Mg2SeS in R-3m was studied in ML-r2SCAN shifted to the HSE06 gap, where its photon energy hν at the 1 per micron onset of direct absorption equals 4.05 eV. As2O2(Se2O5)(SeO3)2 in Pc was studied in ML-r2SCAN shifted to the HSE06 gap, where its photon energy hν at the 1 per micron onset of direct absorption equals 4.33 eV. Within ML-r2SCAN shifted to the HSE06 gap, the rubidium tantalum fluoride Rb2TaF7 in P21/c is found to have a photon energy hν at the 1 per micron onset of direct absorption of 8.10 eV. Within ML-r2SCAN+rVV10 shifted to the HSE06 gap, intermetallic K2LiInBi2 in Pca21 is found to have a photon energy hν at the 1 per micron onset of direct absorption of 0.60 eV. Within ML-r2SCAN shifted to the HSE06 gap, the sodium calcium rhodium hydride NaCaRhH6 in F-43m is found to have a photon energy hν at the 1 per micron onset of direct absorption of 5.00 eV. Within ML-r2SCAN shifted to the HSE06 gap, RaHg2S3 in Immm is found to have a photon energy hν at the 1 per micron onset of direct absorption of 2.32 eV. K2MnP2S7 in P-1 was studied in ML-r2SCAN+rVV10 shifted to the HSE06 gap, where its photon energy hν at the 1 per micron onset of direct absorption equals 2.74 eV. RbTlBiF6 in P21/c was studied in ML-r2SCAN shifted to the HSE06 gap, where its photon energy hν at the 1 per micron onset of direct absorption equals 3.47 eV.